Approximate values: calculated results with some random noise added.

The approximate r2SCAN migration barrier in all three dimensions for F migration by the interstitial mechanism in GaAs (F-43m, zinc-blende, charge -1) is 1.2 eV.
Our approximate HSE06 estimate of the ΔE_seg (InP bulk → interface) for Sn replacing Ga or In at the interface of In0.5Ga0.5As grown on InP(001) (1.43×10¹⁴ per cm²) is -0.21 eV.
The approximate r2SCAN number for the migration barrier along [1 0 -1] of Ta_i migration in ordered Hf0.5Zr0.5O2 (Pc, ordered ferroelectric, charge state +5) (remark: The r2SCAN search in the smaller supercell gave a path whose top lies 0.3 eV above this path's highest saddle in that same cell; r2SCAN's barrier changed by -0.65 eV from the smaller supercell to the larger, so it may not be converged in the cell's size) is 2.76 eV.
Approximate HSE06 metastable (+6/+5) charge transition level below the CBM for the Ti_Hf–S_O pair in monoclinic hafnium oxide (P21/c) (remark: S_O–Ti_Hf(+6) may not be converged; the host may rearrange around S_O–Ti_Hf(+6)): 3.6 eV.
The approximate r²SCAN+rVV10 with HSE06 band edges prediction for the hole barrier from In2Si2O7 into HfSe2 of thortveitite-type In2Si2O7(110) on a trigonal HfSe2(0001) substrate is -2.56 eV.
Within the approximate r²SCAN+rVV10 approximation, the work of separation (WoS) for the cubic SnTe(111)/cubic K2O(111) interface takes the value about 0.52 J m-2.
We report the approximate HSE06 energy change on moving from the main interface site to an interstitial site in the interior of Si0.75Ge0.25 for interstitial H at the Si0.75Ge0.25/Si(110) interface (1.19×10¹⁴ per cm²) (remark: the alloy is an ordered stand-in) as about -0.05 eV.
According to approximate HSE06, the highest TS energy among impurity hops for vacancy-assisted diffusion of substitutional scandium on gallium sites in gallium oxide (C2/m, β-phase, charge state -3) (remark: r2SCAN's barrier changed by -0.47 eV from the smaller supercell to the larger, so it may not be converged in the cell's size) equals 2.25 eV.
As for vacancy-assisted diffusion of substitutional scandium on zirconium sites in zirconia (P21/c, monoclinic, charge state -5) (remark: The guest and the vacancy have formal charges of one sign, so they may repel, and be kept together only by the definition), the highest TS energy among impurity hops with approximate HSE06 comes out at about 2.7 eV.
Here the binding energy Eb (neutral pair from neutral constituents, energy released on pairing) for Ga on Si's site next to interstitial Mn in diamond cubic Si (Fd-3m) is given by approximate HSE06 as 0.9 eV.
With approximate HSE06, the E(N site, bulk GaN) − E(main interface site) for C in place of N at the interface of In0.25Ga0.75N on GaN(0001) (2.85×10¹⁴ per cm²) is about 0.22 eV.
The approximate r2SCAN value of the solute–vacancy pair binding energy (negative = repulsive) for vacancy-assisted diffusion of substitutional magnesium on molybdenum sites in molybdenum (Im-3m, bcc) is about 0.12 eV.
If you need the lowest total energy found for defects 5.67 Å apart minus that of the nearest pair in the 0 charge state for the In_Ga–B_Ga pair in cubic gallium arsenide, approximate r2SCAN gives about 0.21 eV.
